At the ML-r2SCAN level, Ca3Cr5Si2Ge3Se2 [P4mm] shows a resistivity at 300 K of 67 μΩ cm.
At the ML-r²SCAN+rVV10 level, glassy (Ta2O5)0.325(Al2O3)0.262(TiO2)0.413 (remark: a learned potential made the glass) shows a Young's modulus of 111 GPa.
At the ML-r²SCAN+rVV10 with HSE06 band edges level, the point defect Sn_In in In2GaSb3 [I-4m2] (remark: further charges may be stable) shows a transition level above valence band (+1/0) of 0.39 eV.
At the ML-r²SCAN+rVV10 with HSE06 band edges level, the interface between Mg(0001) and GaN(11−20) shows an electron barrier of 1.10 eV.